| crystal | space group | system | theory | Λ_median of heat-carrying phonons [nm] |
|---|---|---|---|---|
| AlCuSnS4 | C2/m, #12 | temperature: 300 K | ML-r2SCAN | 78 |
| ZnHgTeSe2S2 | R3, #146 | temperature: 300 K | ML-r2SCAN | 18.4 |
| LaSc3In2Co6Te7 | C2 | at 300 K | ML-r2SCAN | 25.4 |
| Hg3NO4I | P63mc | at 300 K | ML-r2SCAN+rVV10 | 10.0 |
| Bi12CaO20 | I23 | at 300 K | ML-r2SCAN+U | 10.6 |
| La3CuSiS7 | P63 | at 300 K | ML-r2SCAN | 49 |
| ScGe3N5 | P3m1, #156 | temperature: 300 K | ML-r2SCAN | 124 |
| CaGe2OsO7 | C2, #5 | temperature: 300 K | ML-r2SCAN | 10.7 |
| BeCdS2 | Pmn21, #31 | temperature: 300 K | ML-r2SCAN | 116 |
| BaSrYTaO6 | P21, #4 | temperature: 300 K | ML-r2SCAN | 4.1 |
| Ca2BiNbO6 | Cmc21, #36 | temperature: 300 K | ML-r2SCAN | 5.9 |
| Mg8Zn3CdS12 | P2/c, #13 | temperature: 300 K | ML-r2SCAN | 34.3 |